Output of a DFT surrogate for possibly hypothetical materials.

We ran ML-DFT (r2SCAN) on Sc₂AgZn (space group No. 47) and found that its CIELAB lightness L* is 71.
When YPt₄Zn (space group No. 216) is calculated with ML-DFT (r2SCAN), the CIELAB lightness L* is 80.
When Ag2In4Ga (space group C2/m) is calculated with ML-DFT (r2SCAN), the CIELAB lightness L* is 92.
When Cu2AlSn (space group P63/mmc) is calculated with ML-DFT (r2SCAN), the CIELAB lightness L* is 88.
We ran ML-DFT (r2SCAN) on CaMg₈Pd₄ (space group No. 139) and found that its CIELAB lightness L* is 88.
We ran ML-DFT (r2SCAN) on La3PdAu3 (space group Imm2) and found that its CIELAB lightness L* is 73.
We ran ML-DFT (r2SCAN) on La2Pd3As (space group Fmmm) and found that its CIELAB lightness L* is 74.
We ran ML-DFT (r2SCAN) on Tc₂FeGa₃ (space group No. 123) and found that its CIELAB lightness L* is 77.